Estimates for ideal, clean interfaces

At the surrogate r2SCAN+rVV10 level, orthorhombic CaAg (010) on ZrSi2-type HfGe2 (021) shows a work of separation of 1.67 J/m². According to surrogate r2SCAN+rVV10, Bi (0001) on top of NbC (110) (remark: this method has passed no lab check, and failed one on pairs that react) has a work of separation of 1.24 J/m². At the surrogate r2SCAN+rVV10 level, rhombohedral ZnTiO3 (0001) on cubic GaSb (100) shows a work of separation of 0.88 J/m². At the surrogate r2SCAN+rVV10 level, hexagonal Hf5Si3 (10-11) on rhombohedral Bi (0001) shows a work of separation of 1.62 J/m².